Estimated by a model fitted to DFT

{"formula": "tetragonal Y₂BiO₂(101)/tetragonal Ti₅Se₄(100)", "xc": "ML-predicted r2SCAN+rVV10", "work of separation [J/m²]": 0.51}
{"formula": "P6/mmm ScB2(11-20) on I4/mmm Bi2O2Te(112)", "xc": "ML-predicted r2SCAN+rVV10", "remark": "this method failed a lab check: work of separation", "work of separation [J/m²]": 1.82}
{"formula": "Sr(111)/Ta-terminated TaB₂(0001) (aluminium diboride structure) interface", "xc": "ML-predicted r2SCAN+rVV10", "remark": "this method has passed no lab check, and failed one on pairs that react", "work of separation [J/m²]": 1.99}
{"formula": "Fm-3m HfN(100) on R-3m RbLaS2(10-11)", "xc": "ML-predicted r2SCAN+rVV10", "remark": "this method failed a lab check: work of separation", "work of separation [J/m²]": 0.62}
{"formula": "TaN(101̄0) [P6̄2m]/tetragonal Ta₂B(101)", "xc": "ML-predicted r2SCAN+rVV10", "work of separation [J/m²]": 5.27}
{"formula": "Pnma LaRhO3(110) on R-3 La4Ti3O12(0001)", "xc": "ML-predicted r2SCAN+rVV10", "work of separation [J/m²]": 2.7}
{"formula": "3C-Ag(111)/face-centered cubic Pt(110)", "xc": "ML-predicted r2SCAN+rVV10", "work of separation [J/m²]": 3.08}
{"formula": "body-centered cubic Mo(110)/cubic CeO₂(110)", "xc": "ML-predicted r2SCAN+rVV10", "remark": "this method failed a lab check: work of separation", "work of separation [J/m²]": 2.2}
{"formula": "orthorhombic Pd₇Se₄(010)/tetragonal ZrH₂(101)", "xc": "ML-predicted r2SCAN+rVV10", "work of separation [J/m²]": 2.24}
{"formula": "Ce(001)/VSi₂(0001) (C40 structure) interface", "xc": "ML-predicted r2SCAN+rVV10", "remark": "this method has passed no lab check, and failed one on pairs that react", "work of separation [J/m²]": 2.97}
{"formula": "Fm-3m HgPo(100) on P213 PdGa(100)", "xc": "ML-predicted r2SCAN+rVV10", "work of separation [J/m²]": 1.35}
{"formula": "tetragonal Cu₂CdSnS₄(001)/cubic SrSe(100)", "xc": "ML-predicted r2SCAN+rVV10", "work of separation [J/m²]": 0.49}
{"formula": "CrB-type TaB(010)/orthorhombic AlInN₂(010) [wurtzite (10-10)]", "xc": "ML-predicted r2SCAN+rVV10", "remark": "this method failed a lab check: work of separation", "work of separation [J/m²]": 3.67}
{"formula": "FeSi-type PdGa(110)/tetragonal Hf₃Si₂(100)", "xc": "ML-predicted r2SCAN+rVV10", "work of separation [J/m²]": 3.8}
{"formula": "P-6m2 LiPd(10-10) on Pnma InSbS3(001)", "xc": "ML-predicted r2SCAN+rVV10", "remark": "this method failed a lab check: work of separation", "work of separation [J/m²]": 1.55}
{"formula": "R-3m KPrO2(10-14) on I-4 ZnGa2S4(100)", "xc": "ML-predicted r2SCAN+rVV10", "work of separation [J/m²]": 0.56}
{"formula": "trigonal Ti₂O(0001)/orthorhombic ThSe₂(001)", "xc": "ML-predicted r2SCAN+rVV10", "remark": "this method failed a lab check: work of separation", "work of separation [J/m²]": 2.63}
{"formula": "orthorhombic ZrPtGe(001)/hexagonal VB₂(101̄2)", "xc": "ML-predicted r2SCAN+rVV10", "work of separation [J/m²]": 3.64}
{"formula": "tetragonal WSi₂(001)/NaCl-type KH(100)", "xc": "ML-predicted r2SCAN+rVV10", "remark": "this method failed a lab check: work of separation", "work of separation [J/m²]": 0.67}
{"formula": "rhombohedral NaLuS₂(101̄4)/cubic ZnS(110)", "xc": "ML-predicted r2SCAN+rVV10", "work of separation [J/m²]": 0.72}
{"formula": "Pm-3m TmAu(100) on Fd-3m MgCu2(111)", "xc": "ML-predicted r2SCAN+rVV10", "work of separation [J/m²]": 2.85}
{"formula": "hexagonal Tm(0001)/hexagonal Hf(101̄1)", "xc": "ML-predicted r2SCAN+rVV10", "work of separation [J/m²]": 3.1}
{"formula": "cubic CoSi(100)/trigonal IrGe₄(0001)", "xc": "ML-predicted r2SCAN+rVV10", "work of separation [J/m²]": 2.75}
{"formula": "Fm-3m Pt(110) on Fm-3m SrF2(110)", "xc": "ML-predicted r2SCAN+rVV10", "remark": "this method failed a lab check: work of separation", "work of separation [J/m²]": 1.19}
{"formula": "body-centered cubic Mo(110)/hexagonal Dy(101̄1)", "xc": "ML-predicted r2SCAN+rVV10", "work of separation [J/m²]": 3.36}
{"formula": "Im-3m Li(111) on Fm-3m ThGe(100)", "xc": "ML-predicted r2SCAN+rVV10", "work of separation [J/m²]": 1.4}
{"formula": "ε-Cu₁₅Si₄(110)/cubic CoAl(110)", "xc": "ML-predicted r2SCAN+rVV10", "work of separation [J/m²]": 3.43}
{"formula": "Pbam Ti9Se2(010) on Fm-3m KI(100)", "xc": "ML-predicted r2SCAN+rVV10", "remark": "this method failed a lab check: work of separation", "work of separation [J/m²]": 0.53}
{"formula": "Pm-3m VRh3(111) on R-3m Bi2Te3(0001)", "xc": "ML-predicted r2SCAN+rVV10", "remark": "this method failed a lab check: work of separation", "work of separation [J/m²]": 1.37}
{"formula": "I-42d CdSnP2(110) on F-43m ZnSe(110)", "xc": "ML-predicted r2SCAN+rVV10", "work of separation [J/m²]": 1.29}
{"formula": "Ca(001) on Ta-ended TaN(0001) (ε-TaN structure)", "xc": "ML-predicted r2SCAN+rVV10", "remark": "this method has passed no lab check, and failed one on pairs that react", "work of separation [J/m²]": 2.88}
{"formula": "face-centered cubic Au(100)/tetragonal Hf₂Ge(112)", "xc": "ML-predicted r2SCAN+rVV10", "work of separation [J/m²]": 3.91}